Properties predicted by machine learning (not first-principles results):

ML-r2SCAN+U run on Rb7Mn2I11 [No. 15] finished: effective mass of a hole (m*_h) = 8.6 mₑ
ML-r2SCAN+rVV10 run on SbO(TlO3) [Aem2] finished: effective mass of a hole (m*_h) = 2.91 mₑ
ML-r2SCAN, quasi-harmonic to first order run on GaSbO4 [I41md] finished: average linear CTE at 300 K (r2SCAN) = 4.9 ppm/°C
ML-r²SCAN run on BaAg2AsS4 [I222] finished: electron-phonon resistivity at 300 K = 95 micro-ohm cm
ML-HSEsol run on Mg6PtTi5Cl36 [No. 150] finished: ΔE_f = -1.76 eV per atom
ML-GGA-PBEsol run on KCu3Si2 [No. 63] finished: electron-phonon resistivity at 300 K = 23.3 micro-ohm cm
ML-r²SCAN run on Zn0.52Mg0.32Ge0.13Sn0.03Ox glass (remark: a learned potential made the glass) finished: ε(0) = 11.2
ML-r²SCAN run on Na12Te2Pd3Pt3S10 [Cm] finished: ΔE_f = -0.93 eV per atom
ML-RPBE run on MnAuAl (21-30) surface [No. 194] finished: carbon adsorption energy calculated with the RPBE functional = 2.66 eV
ML-r²SCAN run on C9H8N3O5SV [No. 11] finished: average electron effective mass = 6.5 mₑ
an ML model of a dielectric-dependent hybrid + SOC run on interface of NaSbO3 with Pb0.5Ba0.5TiO3, strained to KTa0.25Nb0.75O3 (001) (remark: this method failed a lab check) finished: E_v(NaSbO3) - E_v(Ba0.5Pb0.5TiO3) = -1.47 eV
ML-r2SCAN+rVV10 with HSE06 band edges run on HgCd4S5 [R3m], Ho on Cd's site (remark: further charges may be stable; 4f levels left out) finished: transition level ε(+/0) measured from the VBM = 1.52 eV